# Values estimated by a neural network for materials that may not exist

crystal	space group	case	theory	remark	acceptor ionization energy (0/−) [eV]
In2Si2O7	Fd-3m	antisite In on the Si sublattice (InSi)	ML-r2SCAN with HSE06 band edges	further charges may be stable	1.19
KAgTa2Si4O14	P21	interstitial Ta	ML-HSE06 hybrid DFT	further charges may be stable	4.03
BaAgW2O8	P42nm	S on W's site	ML-r2SCAN with HSE06 band edges	further charges may be stable	1.44
YGa3N4	Cm	missing Y atom (VY)	ML-r2SCAN with HSE06 band edges	further charges may be stable	1.92
HgPbP14	Pnma	C-for-P substitution (CP)	ML-HSE06 hybrid DFT	further charges may be stable	0.57
LiLaO2	P63/mmc	La on Li's site	ML-HSE06 hybrid DFT	further charges may be stable	4.69
GeS2	P4_2/nmc	In-for-Ge substitution (InGe)	ML-HSE06 hybrid DFT	further charges may be stable	0.57
Ag2BeSiSe4	I-4	Te-for-Be substitution (TeBe)	ML-DD-RSH-CAM	further charges may be stable	2.08